Within ML-r²SCAN, tetragonal Cu$_{2}$AgSi (001) (space group P4/mmm, no. 123) is found to have a vacuum work function of 4.23 eV.
Within ML-r²SCAN, rhombohedral La$_{5}$Hf$_{4}$Al$_{6}$Ag$_{5}$ (11$\bar{2}$0) (space group R$\bar{3}$m, no. 166) is found to have a vacuum work function of 3.57 eV.
Within ML-r²SCAN, cubic ScCoRhIn (111) (space group F$\bar{4}$3m, no. 216) is found to have a vacuum work function of 3.63 eV.
Within ML-r²SCAN, rhombohedral PdAlP (10$\bar{1}$4) (space group R$\bar{3}$, no. 148) is found to have a vacuum work function of 4.76 eV.
Within ML-r²SCAN, tetragonal TiNiP$_{2}$ (001) (space group P4/nmm, no. 129) is found to have a vacuum work function of 5.19 eV.
monoclinic Mn$_{5}$In$_{2}$ (10$\bar{1}$) (space group C2/m, no. 12) was studied in ML-r²SCAN, where its vacuum work function equals 4.10 eV.
Within ML-r²SCAN, orthorhombic Sr$_{4}$AlS$_{3}$ (201) (space group Cmmm, no. 65) is found to have a vacuum work function of 2.38 eV.
tetragonal Sc$_{7}$Mg (110) (space group I4mm, no. 107) was studied in ML-r²SCAN, where its vacuum work function equals 3.41 eV.
Within ML-r²SCAN, a (001) slab of tetragonal Pd$_{2}$O(PO$_{4}$) (space group I4$_{1}$/amd, no. 141) is found to have a vacuum work function of 6.28 eV.
Within ML-r²SCAN, cubic Pd$_{6}$Al$_{2}$B (210) (space group Fm$\bar{3}$m, no. 225) is found to have a vacuum work function of 4.65 eV.
Within ML-r2SCAN+rVV10, the (101) surface of La4YTe7 (space group C2/m) is found to have a vacuum work function of 3.96 eV.
Within ML-r²SCAN, orthorhombic Hf$_{3}$GeSi$_{5}$ (331) (space group Cmcm, no. 63) is found to have a vacuum work function of 4.44 eV.